Estimates for ideal, clean interfaces

cubic SrPd₂ (110) on a trigonal Ti₂O (01-11) substrate by ML-estimated r2SCAN+rVV10 -> work of separation 2.46 J/m²
P63/mmc Ti(10-11) on Pm-3m TmTl(100) by ML-estimated r2SCAN+rVV10 -> work of separation 3.1 J/m²
CsCl-type YAg (110) on a pyrochlore Bi₂Ru₂O₇ (110) substrate by ML-estimated r2SCAN+rVV10 -> work of separation 4.13 J/m²
orthorhombic perovskite BaPbO₃ (100) on a cubic FeSi (110) substrate by ML-estimated r2SCAN+rVV10 -> work of separation 3.32 J/m²